Surrogate-model predictions

[ML-estimated HSE06] β-silicon carbide, oxygen–strontium complex (OSi–SrC) (remark: shallow levels aren't counted): transition level above valence band (0/-1) = 1.92 eV
[estimated HSE06] w-aluminum nitride, aluminum–manganese complex (Al_N–Mn_i): binding energy (positive if they attract) (Al_N(-2) + Mn_i(0) → Al_N–Mn_i(-2)) = 1.38 eV
[ML-HSE06] cubic scandium oxide (Ia-3), calcium–molybdenum complex (CaSc–MoSc): binding energy (positive if they attract) (Ca_Sc(-1) + Mo_Sc(+2) → Ca_Sc–Mo_Sc(+1)) = 0.63 eV
[ML-estimated HSE06] diamond cubic silicon (Fd-3m), nitrogen–beryllium complex (N_Si–Be_i) (remark: shallow levels aren't counted): transition level below conduction band (+1/-1) = 0.12 eV
[ML-predicted HSE06] m-hafnium oxide, strontium–sodium complex (Sr_Hf–Na_i) (remark: shallow levels aren't counted): transition level above valence band (+2/+1) = 0.33 eV
[surrogate r2SCAN] rhombohedral lanthanum aluminate, migration of the antimony interstitial, q = +5: migration barrier = 2.97 eV
[estimated HSE06] anatase (titanium dioxide), arsenic–fluorine complex (AsO–FO): binding energy (positive if they attract) (As_O(+7) + F_O(+1) → As_O–F_O(+8)) = -0.69 eV
[surrogate HSE06] tetragonal strontium titanate (I4/mcm), carbon–vacancy complex (CO–VO) (remark: shallow levels aren't counted): transition level above valence band (+6/+2) = 2.55 eV
[ML-predicted HSE06] c-indium oxide, gallium–niobium complex (GaO–NbIn) (remark: shallow levels aren't counted): transition level above valence band (+5/+2) = 1.33 eV
[ML-estimated HSE06] alpha-alumina, indium–antimony complex (InAl–SbAl) (remark: shallow levels aren't counted): transition level above valence band (-2/-4) = 8 eV
[ML-estimated r2SCAN] wurtzite zinc oxide, migration of the titanium interstitial, q = +1: migration barrier = 0.91 eV
[ML-estimated HSE06] zinc-blende gallium arsenide (F-43m), beryllium–iron complex (BeGa–FeGa): binding energy (positive if they attract) (between neutral defects) = 0.13 eV
[ML-estimated HSE06] zinc-blende indium phosphide, copper interstitial adjacent to a vanadium interstitial (remark: shallow levels aren't counted): transition level above valence band (+1/0) = 1.28 eV
[estimated HSE06] β-gallium oxide (C2/m), silver–vacancy complex (AgGa–VGa): binding energy (positive if they attract) (Ag_Ga(0) + v_Ga(-1) → Ag_Ga–v_Ga(-1)) = 1.26 eV
[ML-HSE06] IGZO (P2/m), silver–lithium complex (AgIn–LiGa), ordered alloy structure: binding energy (positive if they attract) (between neutral defects) = 0.72 eV
[ML-predicted HSE06] 2H-molybdenum disulfide (P63/mmc), silicon–silicon complex (SiMo–SiS): binding energy (positive if they attract) (between neutral defects) = 1.1 eV
[ML-HSE06] rutile tin dioxide, tungsten–zirconium complex (WSn–ZrSn): binding energy (positive if they attract) (W_Sn(+2) + Zr_Sn(0) → W_Sn–Zr_Sn(+2)) = 0.21 eV
[ML-predicted HSE06] cubic diamond (carbon), antimony–chlorine complex (Sb_C–Cl_i): binding energy (positive if they attract) (Sb_C(+1) + Cl_i(+1) → Sb_C–Cl_i(+2)) = -0.95 eV
[ML-HSE06] HZO (Pc), iodine–titanium complex (IO–TiHf), ordered alloy structure (remark: shallow levels aren't counted): transition level above valence band (+3/+1) = 1.19 eV
[ML-predicted HSE06] beta-silicon nitride (P63/m), niobium–oxygen complex (Nb_Si–O_i) (remark: shallow levels aren't counted): transition level above valence band (-2/-3) = 5.18 eV
[surrogate HSE06] wurtzite gallium nitride (P63mc), hafnium–nitrogen complex (Hf_Ga–N_i) (remark: shallow levels aren't counted): transition level below conduction band (+2/+1) = 2.27 eV
[estimated HSE06] α-quartz germanium dioxide, lithium–selenium complex (LiGe–SeO) (remark: shallow levels aren't counted): transition level above valence band (+2/+1) = 1.48 eV
[estimated HSE06] α-quartz SiO2 (P3221), Se on O's site next to interstitial vanadium (V, which isn't a vacancy): binding energy (positive if they attract) (Se_O(0) + vanadium_i(+2) → Se_O–vanadium_i(+2)) = 0.39 eV
[ML-estimated r2SCAN] fcc iridium, migration of the P_Ir–Va_Ir pair: migration barrier = 1.59 eV